Output of a DFT surrogate for real and hypothetical materials (not first-principles results).

Si$_{17}$H$_{15}$N$_3$OS (space group P$\bar{1}$, no. 2) by ML-DFT (r2SCAN) => electronic band gap at the r2SCAN level without SOC 2.1 eV
Ba$_4$SiP$_4$ (space group P$\bar{4}$3n, no. 218) by ML-DFT (r2SCAN) => electronic band gap at the r2SCAN level without SOC 1.2 eV
C$_{32}$H$_{34}$Gd$_4$O$_6$ (space group P$\bar{1}$, no. 2) by ML-DFT (r2SCAN) => electronic band gap at the r2SCAN level without SOC 2.7 eV
C$_6$H$_{10}$N$_3$O$_6$AsMg (space group P$\bar{1}$, no. 2) by ML-DFT (r2SCAN) => electronic band gap at the r2SCAN level without SOC 4.1 eV
FeCr$_4$Ba$_{11}$N$_{15}$ (space group P$\bar{1}$, no. 2) by ML-DFT (r2SCAN) => electronic band gap at the r2SCAN level without SOC 0.4 eV
RaTeO4 (space group P21/c) by ML-DFT (r2SCAN) => electronic band gap at the r2SCAN level without SOC 3.0 eV
Hg$_8$H$_6$N$_2$Cl (space group I$\bar{4}$3m, no. 217) by ML-DFT (r2SCAN) => electronic band gap at the r2SCAN level without SOC 0.4 eV
TaYBa$_2$O$_6$ (space group P2$_1$/c, no. 14) by ML-DFT (r2SCAN) => electronic band gap at the r2SCAN level without SOC 4.1 eV